Output of a DFT surrogate for possibly hypothetical materials (not simulated directly):

Within ML-r2SCAN+rVV10, C₁₀H₈MnN₆O₄Cr₂ (space group P-1) is found to have a vibrational Helmholtz free energy at 298 K of 148 meV per atom.
Within ML-r2SCAN+U, Fe4Nb2O9 (space group Cc) is found to have a vibrational Helmholtz free energy at 298 K of 35 meV per atom.
Al₂SeS₂ (space group I4₁md) was studied in ML-r2SCAN+rVV10, where its vibrational Helmholtz free energy at 298 K equals 9 meV per atom.
CrOHCl₂ (space group Fddd) was studied in ML-r2SCAN+U, where its vibrational Helmholtz free energy at 298 K equals 65 meV per atom.
CdPbSeS (space group R3m) was studied in ML-r2SCAN+rVV10, where its vibrational Helmholtz free energy at 298 K equals -58 meV per atom.
Within ML-r²SCAN, the hafnium nickel boride HfNiB₃ (space group Cmcm) is found to have a vibrational Helmholtz free energy at 298 K of 62 meV per atom.
Within ML-r²SCAN, AgAsN2 (space group I-42d) is found to have a vibrational Helmholtz free energy at 298 K of 32 meV per atom.
Within ML-r²SCAN, barium magnesium disilicate (space group P-42₁m) is found to have a vibrational Helmholtz free energy at 298 K of 49 meV per atom.
Within ML-r²SCAN, Sc2Co (space group I4/mcm) is found to have a vibrational Helmholtz free energy at 298 K of -23 meV per atom.
MgCd(NO₂)₄·2H₂O (space group C2/c) was studied in ML-r²SCAN, where its vibrational Helmholtz free energy at 298 K equals 117 meV per atom.
Within ML-r2SCAN+rVV10, the cobalt tin selenide CoSnSe₃ (space group C2/m) is found to have a vibrational Helmholtz free energy at 298 K of -35 meV per atom.
Within ML-r2SCAN+rVV10, CaP (space group Pbca) is found to have a vibrational Helmholtz free energy at 298 K of -2 meV per atom.
Be₄CdTe₄S (space group Imm2) was studied in ML-r2SCAN+rVV10, where its vibrational Helmholtz free energy at 298 K equals 3 meV per atom.
the strontium platinum hydride SrPtH₃ (space group C2/c) was studied in ML-r²SCAN, where its vibrational Helmholtz free energy at 298 K equals 89 meV per atom.
KSr2F5 (space group C2) was studied in ML-r²SCAN, where its vibrational Helmholtz free energy at 298 K equals -9 meV per atom.
NaTe₂O₃N₂H₃ (space group P2₁/m) was studied in ML-r²SCAN, where its vibrational Helmholtz free energy at 298 K equals 106 meV per atom.
Within ML-r²SCAN, lanthanum nickel borocarbide (space group I4/mmm) is found to have a vibrational Helmholtz free energy at 298 K of 37 meV per atom.
the cesium yttrium titanium oxide Cs₂Y₂Ti₃O₁₀ (space group C2/c) was studied in ML-r2SCAN+U, where its vibrational Helmholtz free energy at 298 K equals 28 meV per atom.
Within ML-r2SCAN+rVV10, Cs3RbNp2Se6 (space group C2/m) is found to have a vibrational Helmholtz free energy at 298 K of -66 meV per atom.
KGdC₂O₆ (space group P3m1) was studied in ML-r²SCAN, where its vibrational Helmholtz free energy at 298 K equals 64 meV per atom.
Al5Sn3Ra (space group P63/mcm) was studied in ML-r²SCAN, where its vibrational Helmholtz free energy at 298 K equals -36 meV per atom.
the barium bismuth oxide Ba₇Bi₈O₂₄ (space group I4mm) was studied in ML-r²SCAN, where its vibrational Helmholtz free energy at 298 K equals 0 meV per atom.
PbLi₂GeS₃ (space group R3m) was studied in ML-r²SCAN, where its vibrational Helmholtz free energy at 298 K equals -18 meV per atom.
Ba5Ta8PbO26 (space group C2) was studied in ML-r²SCAN, where its vibrational Helmholtz free energy at 298 K equals 25 meV per atom.